Estimates for ideal, clean interfaces

Fe(110) on ZrO2(110) (polar orthorhombic hafnia structure)
functional: ML-r²SCAN+rVV10
remark: this method failed a lab check: a work of adhesion's change between two substrates
work of separation: 2.13 J/m2

cubic LaSb(100) deposited on monoclinic Pt5Se4(001)
functional: ML-r²SCAN+rVV10
work of separation: 1.41 J/m2

hexagonal TaB2(0001) deposited on hexagonal TaS2(0001)
functional: ML-r²SCAN+rVV10
work of separation: 2.81 J/m2

R-3m B(10-11) on R-3 MgTiO3(0001)
functional: ML-r²SCAN+rVV10
work of separation: 2.68 J/m2

B3 AlSb(100) deposited on orthorhombic PtGeSe(010)
functional: ML-r²SCAN+rVV10
work of separation: 1.25 J/m2

R3m NiS(11-20) on P4/mmm NbRu(101)
functional: ML-r²SCAN+rVV10
work of separation: 3.21 J/m2

monoclinic TiS3(001) deposited on orthorhombic LaBO3(101)
functional: ML-r²SCAN+rVV10
work of separation: 0.38 J/m2

hexagonal AlB2(0001) deposited on 4H SiC(0001)A
functional: ML-r²SCAN+rVV10
remark: this method failed a lab check: work of separation
work of separation: 3.97 J/m2

R-3m Sb2Te2Se(0001) on P4/nmm Ba2OTe(001)
functional: ML-r²SCAN+rVV10
work of separation: 0.35 J/m2

Pm-3m VTc(100) on Fm-3m KF(100)
functional: ML-r²SCAN+rVV10
remark: this method failed a lab check: work of separation
work of separation: 0.48 J/m2

film of Tl(0001) on VN(001)
functional: ML-r²SCAN+rVV10
remark: this method has passed no lab check, and failed one on pairs that react
work of separation: 0.89 J/m2

cubic Si(110) deposited on tetragonal BaTiO3(100)
functional: ML-r²SCAN+rVV10
work of separation: 1.48 J/m2

Cu3Au-type HfIr3(110) deposited on cubic CsCl(110)
functional: ML-r²SCAN+rVV10
remark: this method failed a lab check: work of separation
work of separation: 1.22 J/m2

Fm-3m Ir2P(100) on I4/mcm Mo2B(101)
functional: ML-r²SCAN+rVV10
work of separation: 5.9 J/m2

Fm-3m CoSi2(110) on Fd-3m TiW(111) [bcc (111)]
functional: ML-r²SCAN+rVV10
work of separation: 4.57 J/m2

P-3m1 Sc2C(10-10) on P4/mmm TiAl(101)
functional: ML-r²SCAN+rVV10
work of separation: 2.26 J/m2